# Machine-learning estimates for known or invented materials

According to ML-r²SCAN, Ru2Rh3 (P63/mmc) has a Poisson coefficient of 0.28.

According to ML-r²SCAN, TmZnIn (No. 194) has a Poisson coefficient of 0.22.